{"compound": "Zr5Rh2Ni2", "space_group": "Cmce", "method": "ML-DFT (r2SCAN)", "states at Fermi level with spin-orbit coupling [per eV per atom]": 0.81}